Estimates, from a fitted model

# ML-estimated band gap [eV]; ML-estimated formation energy [eV/atom]; ML-estimated atomic volume [Å³]
YAl3O6: 7.12 -3.61 10.4
KLu(Te2O5)2: 3.73 -1.74 16.8
Gd2Si2Se7: 2.05 -1.28 26
ScAgS0.5Se1.5: 1.43 -1.27 21
Ba5Ti4Ag4Pb2O17: 2.86 -2.45 15.5
ZnFeS3O8: 3.23 -1.45 13.1
Ag3S4: 1.68 -0.08 21
Tl0.1In0.9Sb2S4Cl: 1.81 -0.53 25
Sr2NiN2: 1.13 -0.70 18.4
Rb2SnGeS4: 2.60 -0.93 29
Sr1.94Ca0.06GeO4: 5.12 -2.86 15.2
GaAs0.97C0.03: 1.30 -0.38 22
SrNiSb2O7 (P2_1/c): 2.76 -1.93 12.4
AgIr0.02Rh0.98O2: 1.70 -0.69 12.6
IrP1.7Sb0.3: 0.94 -0.67 16.0
HfHg3S7: 1.91 -0.60 23
La4GaSbS9: 2.27 -1.85 24
Cs3Sb1.9Nd0.1Br9: 2.53 -1.35 38
H8AuC2S2N3PCl: 3.00 -0.18 12.9
Bi3Fe2Se8Tl3: 0.48 -0.38 27
NiGa0.31Al0.69O2: 2.23 -2.12 9.7
CsLaZnSe3: 2.82 -1.66 32
Te0.9S0.1: 0.54 -0.01 32
K2Yb3PdI15: 1.62 -1.20 42
PrH4Br3O11: 4.82 -0.77 13.3
Zn2As2.55In0.45S9 (C2/m): 2.26 -0.35 24
Sc4Si3O12: 6.56 -3.59 11.4
As4BeCrFeSn: 0.19 -0.20 17.8
CsSrSb: 1.52 -0.92 44
Rb2Ga2V2O9: 3.14 -2.38 16.3
Co1.8Mg0.2Na3O4: 1.16 -1.60 12.9
CsAlS2 (R-3m): 4.57 -1.60 30